Task: estimate the ML-r2SCAN result for BaAu2ZnGa intermetallic (space group C222_1).
Answer: K/μ 4.6

Task: estimate the ML-r2SCAN result for SrMg2Cu intermetallic (space group Cmcm).
Answer: K/μ 1.7

Task: estimate the ML-r2SCAN+rVV10 result for C12H14Cl2I4N2Ba (space group P2_1/c).
Answer: K/μ 2.8

Task: estimate the ML-r2SCAN result for lithium neodymium phosphide (Li3NdP2) (space group P-3m1).
Answer: K/μ 1.19

Q: What does ML-r2SCAN give for Mg3Au2Ga2 intermetallic (space group Cmmm)?
A: The K/μ is 2.7.

Q: What does ML-r2SCAN+U+rVV10 give for FeSeF7 (space group R3c)?
A: The K/μ is 1.5.

Q: What does ML-r2SCAN give for Zr2V3Sn intermetallic (space group R-3m)?
A: The K/μ is 1.9.

Q: What does ML-r2SCAN+rVV10 give for Dy4Te3S4 (space group C2/m)?
A: The K/μ is 2.0.

Task: estimate the ML-r2SCAN result for ZrNi2Zn3 intermetallic (space group P6/mmm).
Answer: K/μ 2.2

Task: estimate the ML-r2SCAN result for Co3TaN (space group R-3m).
Answer: K/μ 2.3

Q: What does ML-r2SCAN give for MgSrB2O5 (space group P2_1/c)?
A: The K/μ is 2.1.

Q: What does ML-r2SCAN+rVV10 give for MgAg2SiSe4 (space group I-42m)?
A: The K/μ is 4.1.

Q: What does ML-r2SCAN give for Ta26ZnW9 intermetallic (space group Pmmm)?
A: The K/μ is 3.2.

Q: What does ML-r2SCAN give for Au4Cu2Ga2InAl (space group C2/m)?
A: The K/μ is 4.2.

Task: estimate the ML-r2SCAN+rVV10 result for MoIrTeSe3 (space group Pm).
Answer: K/μ 1.7

Q: What does ML-r2SCAN give for Mg2SnS4 (space group I-42m)?
A: The K/μ is 2.3.

Q: What does ML-r2SCAN give for Mg4AuGa intermetallic (space group P4/mmm)?
A: The K/μ is 2.4.

Task: estimate the ML-r2SCAN result for cobalt rhodium antimonide (CoRhSb2) (space group P-3m1).
Answer: K/μ 1.9

Q: What does ML-r2SCAN give for Co2Mg6Pt intermetallic (space group C2/m)?
A: The K/μ is 1.9.

Task: estimate the ML-r2SCAN result for V8Ge2C3N3 (space group P-3m1).
Answer: K/μ 1.6

Q: What does ML-r2SCAN+rVV10 give for NaSCN·2H2O (space group P-1)?
A: The K/μ is 2.3.

Task: estimate the ML-r2SCAN result for CoBa2Se2F2 (space group P-4m2).
Answer: K/μ 1.9

Task: estimate the ML-r2SCAN result for Ca2Cu[Y(OH)4]2(OH)4 (space group P-1).
Answer: K/μ 2.0

Task: estimate the ML-r2SCAN result for FeNiGa2 intermetallic (space group P4/mmm).
Answer: K/μ 2.2